# Predictions of a model fitted to DFT for materials that may not exist (not calculations)

ScPd/AlSb(110) by ML-r²SCAN with HSE06 band edges (remark: this method failed a lab check) => electron barrier 0.77 eV
amorphous Fe74Ti19Al7 oxide by ML-r²SCAN+rVV10 (remark: a learned potential made the glass) => formation energy -2.42 eV/atom
LaAlN2 (P3121, #152), (11-22) surface plane by ML-r2SCAN => surface energy 1.79 J/m2
a-Al2O3 with a crystalline NbWC2 overlayer, with 4.5 interfacial O atoms per nm² by ML-r2SCAN (remark: a learned potential made the glass; this method failed a lab check) => effective work function 4.33 eV
amorphous Si77Co23 oxynitride with 58% N by ML-r²SCAN+rVV10 (remark: a learned potential made the glass) => Young's modulus 165 GPa
TiCoAs (P-62m, #189) by ML-r2SCAN => plasma frequency 1.38 eV
R-3c Ga2O3(01-12) on Pna21 ZnSiN2(010) by ML-r²SCAN+rVV10 (remark: this method failed a lab check) => work of separation 3.72 J/m²
GaSb/Cd0.25Mg0.75S0.6875Se0.3125 heterojunction (substrate: In0.25Al0.0625Ga0.6875As(110)) by ML-HSE06 with spin–orbit coupling (remark: this method failed a lab check) => hole barrier from the first layer into the second 2.54 eV